YP(100)/Sr2Nb2O7(010) stack
functional: ML-r2SCAN+rVV10 with HSE06 band edges
remark: this method failed a lab check
n-type Schottky barrier: 0.1 eV

Pm-3m TbHg(100) on Fm-3m CaSe(100), fit 2
functional: ML-r2SCAN+rVV10 with HSE06 band edges
remark: this method failed a lab check; 4f levels left out
n-type Schottky barrier: 0.2 eV

AcH2(110)/LiBr(100) stack
functional: ML-r2SCAN+rVV10 with HSE06 band edges
remark: this method failed a lab check
n-type Schottky barrier: 1.4 eV

AuSn(10-10)/CrN(100) stack
functional: ML-r2SCAN+rVV10 with HSE06 band edges
remark: this method failed a lab check
n-type Schottky barrier: 0.5 eV

YIr2(100)/InVO4(112) stack
functional: ML-r2SCAN+rVV10 with HSE06 band edges
remark: this method failed a lab check
n-type Schottky barrier: 0.8 eV

P-6m2 ZrTe(10-11) on Pc Ag2ZnSiS4(010), fit 2
functional: ML-r2SCAN+rVV10 with HSE06 band edges
remark: this method failed a lab check
n-type Schottky barrier: 0.9 eV

P213 CoSi(111) on Fd-3m MgAl2O4(111)
functional: ML-r2SCAN+rVV10 with HSE06 band edges
remark: this method failed a lab check
n-type Schottky barrier: 3.0 eV

YPt2(100)/KLaTe2(0001) stack
functional: ML-r2SCAN+rVV10 with HSE06 band edges
remark: this method failed a lab check
n-type Schottky barrier: 0.3 eV